Approximate values: calculated results with some random noise added.

In approximate DFT-r2SCAN, the upper bound to the energy barrier for 2D migration in the (0 1 0) plane associated with Mg migration by the interstitial mechanism in HfO2 (Pca21, polar orthorhombic, charge +2) is about 3.07 eV.
With exchange and correlation described by approximate DFT-r2SCAN, the upper bound to the energy barrier for 2D migration in the (0 1 0) plane for W migration by the interstitial mechanism in HfZrO4 (Pc, ordered ferroelectric, charge +6) (remark: r2SCAN's barrier changed by -1.08 eV from the smaller supercell to the larger, so it may not be converged in the cell's size; In r2SCAN a form with the displaced host atom further from the guest, or the host further rearranged, lies up to 0.8 eV below the lowest compact form; The r2SCAN search in 96 sites also met a path whose top is at only about 2.0 eV) is about 3.15 eV.
Approximate DFT-r2SCAN upper bound on the 3D migration barrier for K hopping between interstitial positions in YF₃ (Pnma, no. 62, orthorhombic, q = +1): 1.12 eV.
Going by approximate DFT-r2SCAN, the upper bound on the 3D migration barrier for diffusion of the La_Al-V_Al complex in AlN (P6₃mc, no. 186, wurtzite, q = -3) should be 3.5 eV.
Method: approximate DFT-r2SCAN; property: upper bound on the 3D migration barrier; structure: diffusion of the Ga_Zn-V_Zn complex in ZnO (P6₃mc, no. 186, wurtzite, q = -1); value: 1.44 eV.
With the approximate DFT-r2SCAN functional, the upper bound on the 3D migration barrier for Au migration by the interstitial mechanism in GaN (P63mc, wurtzite, charge +1) works out to about 1.6 eV.
Approximate DFT-r2SCAN | Ti migration by the interstitial mechanism in Ga2O3 (C2/m, β-phase, charge +2) (remark: In r2SCAN a form with the displaced host atom further from the guest, or the host further rearranged, lies up to 0.2 eV below the lowest compact form; In r2SCAN, at the highest saddle, a mostly filled level lies 0.21 eV above the host's conduction edge, so with that method's gap the defect may not hold this charge there; The program warned of excitonic_instability at the lowest form or on the highest hop, so an electronic state may not be the lowest; At the highest saddle the closed shell isn't the lowest electronic state) | upper bound to the energy barrier for 2D migration in the (1 0 0) plane | 1.70 eV
The approximate DFT-r2SCAN prediction for the upper bound on the 3D migration barrier of Al migration by the vacancy mechanism in ZnO (P63mc, wurtzite, on Zn's site, paired with a vacancy of Zn, charge -1) is 1.92 eV.
Result for diffusion of the S_O-V_O complex in HfO₂ (P2₁/c, no. 14, monoclinic, q = +2), approximate DFT-r2SCAN level, upper bound on the 3D migration barrier: about 2.54 eV.
For a system consisting of Zr migration by the interstitial mechanism in HfO2 (Pca21, polar orthorhombic, charge +4) (remark: r2SCAN's barrier changed by +0.48 eV from the smaller supercell to the larger, so it may not be converged in the cell's size), the approximate DFT-r2SCAN upper bound on the 3D migration barrier is 3.6 eV.
As for Pd hopping between interstitial positions in La₂O₃ (P3̄m1, no. 164, hexagonal, q = +2), the upper bound on the 3D migration barrier with approximate DFT-r2SCAN comes out at about 3.02 eV.
Here the upper bound on the 3D migration barrier for diffusion of the Ni_Be-V_Be complex in BeO (P6₃mc, no. 186, wurtzite, q = -2, unpaired electrons: 2) is given by approximate DFT-r2SCAN as about 2.2 eV.
Note that the approximate DFT-r2SCAN upper bound on the 3D migration barrier for diffusion of the W_Ti-V_Ti complex in Ti (P6₃/mmc, no. 194, hcp) is about 0.66 eV.
For a system consisting of N hopping between interstitial positions in Co (P6₃/mmc, no. 194, hcp), the approximate DFT-r2SCAN upper bound on the 3D migration barrier is about 1.8 eV.
The approximate DFT-r2SCAN functional places the upper bound on the 3D migration barrier for Au hopping between interstitial positions in ZrSiO₄ (I4₁/amd, no. 141, zircon-type, q = +1) at about 3.03 eV.
In the approximate DFT-r2SCAN description of Ag migration by the vacancy mechanism in Ti (P63/mmc, hcp, on Ti's site, paired with a vacancy of Ti), the upper bound on the 3D migration barrier is about 0.62 eV.
